Predictions of a model fitted to DFT for known or invented materials (not calculations):

With ML-r²SCAN with HSE06 band edges, we obtain for Al on Li's site in RbLi(NH2)2 (space group Pnma) (remark: further charges may be stable) an acceptor ionization energy (1-/0) of 4.12 eV.
With ML-r²SCAN+rVV10 with HSE06 band edges, we obtain for Ge on Th's site in ThGeTe3 (space group Pnma) (remark: further charges may be stable) an acceptor ionization energy (1-/0) of 0.34 eV.
With ML-r²SCAN with HSE06 band edges, we obtain for a N atom occupying a S lattice site (N$_{\mathrm{S}}$) in FeSbS (space group P2$_{1}$/c) (remark: further charges may be stable) an acceptor ionization energy (1-/0) of 0.90 eV.
Calculations on a N atom occupying an O lattice site (N$_{\mathrm{O}}$) in Si$_{2}$Ge$_{3}$Te$_{4}$O$_{6}$ (space group R3m) with ML-PBE0 (remark: further charges may be stable) yield an acceptor ionization energy (1-/0) of 0.36 eV.